Estimates, from a fitted model

For each compound: ML-estimated band gap E_g [eV]; ML-estimated Young's modulus [GPa]; ML-estimated enthalpy of formation [eV per atom]; ML-estimated ion-clamped dielectric constant
La$_2$TeCoO$_6$ = 2.3 115 -2.56 4.6
SrAl2Zn2GeSe8 = 2.6 55 -1.04 5.9
Li$_{0.22}$Na$_{0.78}$AsSe$_2$ = 1.7 29.5 -0.61 7.2
Mg$_{0.38}$Zn$_{0.62}$O = 4.1 125 -2.29 3.2
La4Si3S6O6 (R-3) = 4.2 94 -2.75 4.7
cobalt metastannate (CoSnO$_3$) = 2.3 188 -1.69 4.1
Cd0.04Zn2.96As2 = 1.0 75 -0.25 13
Ca$_8$Zn$_3$Si$_6$Ir$_2$O$_{27}$ = 3.4 96 -2.85 3.1
CaRh$_2$Ge$_4$S$_6$ = 1.1 110 -0.76 13
Si5O2 = 1.2 120 -0.86 8
InCuS1.86Se0.14 = 1.4 68 -0.61 7.1
orthorhombic Sr$_{0.6}$Ba$_{0.4}$Y$_2$NiO$_5$ (Immm, orthorhombic) = 2.5 181 -3.10 4.1
Ba4Bi3Se8Cl = 1.0 52 -1.41 10
Co0.05Ni0.95F2 = 5.7 115 -2.27 2.3
BaMgO$_2$ = 5.0 118 -2.96 3.4
ReCoMn2O6 = 1.3 132 -1.78 6.6